Surrogate-model predictions

Within ML-r2SCAN+rVV10, a film of cubic YPd3(110) on body-centered tetragonal In(101) is found to have a work of separation of 2.93 J/m².
Pm-3m TbMg(110) on Pm-3m Sc3InN(110) was studied in ML-r2SCAN+rVV10, where its work of separation equals 1.64 J/m².
Within ML-r2SCAN+rVV10, a film of cubic C(110) on ε-ZnO2H2(001) is found to have a work of separation of 1.85 J/m².
Within ML-r2SCAN+rVV10, a film of cubic ZnSe(100) on tetragonal SnO(001) is found to have a work of separation of 0.53 J/m².